At the ML-r²SCAN+rVV10 level, NaGeS2 (space group Pnma) shows a highest phonon frequency of 445 cm-1.

According to ML-r²SCAN+U, monoclinic Cs2UNiAsP2O11 (space group P2/m, monoclinic) has a distance to the next valence band of its spin of 0.025 eV.